Rough figures, taken from calculations and perturbed at random

Q: What does approximate DFT-HSE06 give for Sc on Hf's site next to Si on Hf's site in HfO2 in Pca21 (remark: the host may rearrange around Sc_Hf–Si_Hf(+1))?
A: The transition level above valence band (+1/0) is 0.78 eV.